Calculated results with some random noise added

Within approximate HSE06, the complex formed by a substitutional Sn impurity at the Hf site and a vacancy on the Hf sublattice (SnHf–VHf) in monoclinic hafnium(IV) oxide (remark: Sn_Hf–v_Hf(-4) may not be converged; Sn_Hf–v_Hf can rearrange into a lower defect; v_Hf(-4) may not be converged) is found to have a binding energy of the complex (energy cost of separating the pair) for Sn(Hf)^0 + V(Hf)^4- ⇌ (Sn(Hf)–V(Hf))^4- of -0.23 eV.